The numbers that follow are not calculations or measurements: all are machine-learned estimates of what the specified method would give. Some random noise has been added.

ML-predicted r2SCAN puts the segregation energy (minimum dopant energy over interface sites minus its energy within the semiconductor) for Ni3Ge (Cu3Au type) on Ge(001) with a single Ta interstitial at the interface (remark: an idealized interface) at -3.4 eV.
Property: binding energy (neutral pair relative to its separate neutral parts, positive if bound); system: hafnon, HfSiO4 containing interstitial Sc and B at a site normally held by Hf as nearest neighbours; ML-predicted HSE06 value: 9.5 eV.
Modelling Zr substituting for W adjacent to substitutional Bi on the S site in monolayer WS2 with ML-predicted HSE06, one finds that the pair binding energy (neutral charge states, negative if unbound) is about 0.71 eV.
According to ML-predicted r2SCAN+rVV10, the relaxed interfacial work of separation for ZnGa2O4(001) (spinel structure) coated with Ir(111), with 2.9e14 atoms/cm² of S at the boundary (remark: this method failed a lab check: a work of adhesion's change between two substrates) equals 0.5 J/m².
Note that the ML-predicted HSE06 neutral-pair binding energy for the first-neighbour pair formed by an interstitial Al atom and the Co_Ge substitutional defect in SiGe, ordered as zinc blende (the real alloy is random) is 2.6 eV.
Note on Al occupying one Si site in the first coordination shell of interstitial Cr in SiGe, ordered as zinc blende (the real alloy is random) (remark: all defects neutral): defect-defect binding energy with ML-predicted HSE06 is 1.2 eV.
Question: For a single Hf interstitial as a nearest neighbour of N on the Si sublattice in silicon, what is the binding energy (separated minus paired, all defects neutral) in ML-predicted HSE06? Answer: about 2.6 eV.
Turning to the Fe_Mo substitutional defect next to the W_i defect in MoS2 (P63/mmc), the ML-predicted HSE06 defect binding energy (pair and separate parts all uncharged, positive means bound) amounts to 2.66 eV.
Result for a pair of adjacent defects in SiGe, ordered as zinc blende (the real alloy is random) comprising the H interstitial and interstitial Pt (remark: all defects neutral), ML-predicted HSE06 level, binding energy: 1.7 eV.
According to ML-predicted r2SCAN+rVV10, the relaxed work of separation (impurity left on the energetically preferred surface) for a film of Ru(0001) on molybdite-type MoO3(100) with 5.2e14 S atoms per square centimetre at the interface (remark: this method failed a lab check: a work of adhesion's change between two substrates) equals about 0.5 J/m2.
ML-predicted r2SCAN | Na(110) on rock salt-type BaO(001) with Mn at 6.6 atoms per nm² where the two meet (remark: not checked against measurements) | interfacial work of separation | 0.8 J/m²
Entry for the B adatom taken up by a single S vacancy in monolayer MoS2: ML-predicted HSE06 defect-pair binding energy (all species neutral, positive for attraction) = about 3.7 eV.
The interfacial work of separation for In(101) bonded to B-type pentoxide-type Ta2O5(111) with Zr at 0.30 monolayer coverage in between (remark: not checked against measurements), according to ML-predicted r2SCAN, is 1.19 J/m2.
Our ML-predicted r2SCAN estimate of the separation energy per unit area (after relaxation, impurity kept on the side that minimizes the energy) for the interface between Ni(111) and Ga2O3(0001) (corundum structure) containing B at a dose of 9.3e14 cm^-2 (remark: not checked against measurements) is about 2.7 J/m2.
Here the binding energy (separated minus paired, all defects neutral) for interstitial Cu paired with Ni at an interstitial site at nearest-neighbour distance in MoS2 (P63/mmc) is given by ML-predicted HSE06 as 0.5 eV.
With the ML-predicted HSE06 functional, the neutral binding energy (referenced to the two isolated neutral defects, positive if pairing is favoured) for substitutional Mo on the Ge site and Mo at a site normally held by Ge on neighbouring sites in Ge works out to 1.1 eV.
When a single Cl interstitial at the interface of Si(001) with an overlayer of amorphous Al2Mg2O5 (remark: an idealized interface; a learned potential made the glass) is treated with ML-predicted r2SCAN, the dopant segregation energy (positive if the dopant prefers the semiconductor interior to every interface site) is about -4.9 eV.
